# Approximate values from a learned model for real and hypothetical materials (not calculations)

| compound | space group | theory | result |
|---|---|---|---|
| Be2NI | Pnma | ML-r²SCAN | zero point energy 88 meV/atom |
| Zr6AgAs2 | P-62m | ML-r²SCAN | resistivity times mean free path along worst axis 33 ×10⁻¹⁶ Ω m² |
| Zr2PtCu | Fm-3m | ML-r²SCAN | states at the Fermi level 0.9 per eV per atom |
| LaHf2Co | Pm | ML-r²SCAN | interband ε2 (0.75 eV) 53 |
| Ba3Dy2O5Br2 | P-1 | ML-r2SCAN shifted to the HSE06 gap | birefringence at long wavelengths 0.019 |
| Tb2Ti2Se7 | Fd-3m | ML-r²SCAN | electron Frohlich coupling 1.0 |
| Sc2BiSe | R-3m | ML-r²SCAN | elastic constant (C12) 41 GPa |
| ScSiSe | P-6m2 | ML-r²SCAN | elastic constant (C12) 66 GPa |
| V3NiIr2 | Cmmm | ML-r²SCAN | reflectance (550 nm) 64 % |
| ZnGeS3 | P-6m2 | ML-r²SCAN | transverse sound speed 2.2 km/s |
| Ba3Sr3Sc4S2O18 | P1 | ML-r²SCAN | electron mass (along c) 1.4 m_e |
| TaNb3Ir4 | P4/mmm | ML-r²SCAN | mean interband ε2 from 800 to 2500 nm 18 |